Compound	Space group	Case	Method	Remark	Transition level above valence band (+1/0) [eV]
Sn<sub>3</sub>Zn<sub>3</sub>GeO<sub>11</sub>	I4/mcm	H at an interstitial site	ML-DD-RSH-CAM	further charges may be stable	4.61
copper magnesium scandium sulfide CuMgScS<sub>3</sub>	R3m	Sc-site Mn	ML-r²SCAN+rVV10 with HSE06 band edges	further charges may be stable	0.31
NaZnP	P4/nmm	Zn on P's site	ML-r²SCAN with HSE06 band edges	further charges may be stable	0.61
copper aluminum oxide CuAlO<sub>2</sub>	P6<sub>3</sub>/mmc	O-site I	ML-hybrid DFT (HSE06)	further charges may be stable	2.62